These calculated values have been blurred a little, so none is exact

* α-Al2O3 (R-3c), C_Al-Y_Al complex: approximate HSE06 (remark: the host may rearrange around C_Al–Y_Al(+3)) E(+3/+2) − E_VBM 0.34 eV
* monoclinic HfO2, S on O's site next to Ti on Hf's site: approximate HSE06 transition level above valence band (-1/-2) 5.69 eV